Estimates, from a fitted model

# ML-estimated formation enthalpy per atom [eV/atom]; ML-estimated characteristic Debye temperature [K]; ML-estimated thermal conductivity [W/(m K)]; ML-estimated melting point [K]
CaFeGe2O6: -2.22, 450, 3.68, 1500
KBSi3O8: -2.99, 580, 2.39, 1400
Na2PdF6 [P-3m1]: -2.24, 300, 2.12, 790
Fe6Hf2Na: -0.12, 340, 13.4, 1600
NdNaRb2Cl6: -2.43, 190, 0.81, 1000
AgKS: -0.79, 220, 1.07, 1100
TaPd0.147Ni0.833: -0.28, 290, 16.1, 1800
Y2Tl3CdAg3Se7: -0.87, 170, 0.403, 1100